Surrogate-model predictions

gallium mononitride, V(N)-O(i) pair | ML-predicted DFT-HSE06 | pair binding energy (EF = Ev + Eg/2, energy released on pairing): 1.78 eV
β-gallium sesquioxide (C2/m, #12), C(O)-Cu(i) pair | ML-DFT-HSE06 | pair binding energy (C(O)^{0} + Cu(i)^{+} → (C(O)–Cu(i))^{+}, energy released on pairing): 0.57 eV
zincblende SiGe, Sn(Ge)-Sr(Ge) pair, chemically ordered alloy | ML-DFT-HSE06 (remark: shallow levels aren't counted) | trap level Et − Ev (-/2-): 0.84 eV
2H-tungsten(IV) selenide (P63/mmc, #194), Al(W)-Cl(i) pair | ML-DFT-HSE06 (remark: shallow levels aren't counted) | trap level Et − Ev (-/2-): 0.63 eV
4H-SiC (P63mc), Be on Si's site next to interstitial Na | ML-predicted DFT-HSE06 | pair binding energy (EF = Ev + Eg/2, energy released on pairing): 1.7 eV
monoclinic HfO2 (P21/c), Mn on Hf's site next to Ta on Hf's site | ML-predicted DFT-HSE06 (remark: shallow levels aren't counted) | trap level Et − Ev (0/-): 2.53 eV
indium gallium zinc oxide (P2/m, #10), Bi hopping between interstitial positions, ordered crystalline, 1+ charge state | ML-DFT-r2SCAN | migration barrier: 0.99 eV
elemental silicon, Cl(i)-Cu(i) pair | ML-DFT-HSE06 (remark: shallow levels aren't counted) | trap level Et − Ev (+/0): 0.7 eV
quartz-type germanium(IV) oxide, As(O)-P(Ge) pair | ML-DFT-HSE06 (remark: shallow levels aren't counted) | trap level Et − Ev (+/0): 2.41 eV
ZnO (P63mc), P migration by the vacancy mechanism, wurtzite, on Zn's site, paired with a vacancy of Zn, charge -1 | ML-DFT-r2SCAN | migration barrier: 2.44 eV
diamond-cubic Ge (Fd-3m), C on Ge's site next to interstitial Mn | ML-estimated DFT-HSE06 | pair binding energy (C(Ge)^{0} + Mn(i)^{2+} → (C(Ge)–Mn(i))^{2+}, energy released on pairing): 0.12 eV
cadmium(II) telluride, W(Cd)-H(i) pair | ML-DFT-HSE06 (remark: shallow levels aren't counted) | trap level Et − Ev (2+/+): 0.42 eV
α-Al2O3 (R-3c), Li on Al's site next to Se on O's site | surrogate DFT-HSE06 | pair binding energy (Li(Al)^{0} + Se(O)^{2+} → (Li(Al)–Se(O))^{2+}, energy released on pairing): 4.04 eV
hafnium zirconate (Pc, #7), Mg(Zr)-O(i) pair, chemically ordered alloy | estimated DFT-HSE06 (remark: shallow levels aren't counted) | trap level Et − Ev (2-/4-): 2.62 eV
monoclinic zirconium(IV) oxide, Cu(Zr)-Nb(Zr) pair | ML-DFT-HSE06 (remark: shallow levels aren't counted) | trap level Et − Ev (2+/+): 0.38 eV
alpha-quartz silicon(IV) oxide (P3221, #154), B(Si)-Zn(Si) pair | ML-predicted DFT-HSE06 | pair binding energy (B(Si)^{-} + Zn(Si)^{2-} → (B(Si)–Zn(Si))^{3-}, energy released on pairing): -1.76 eV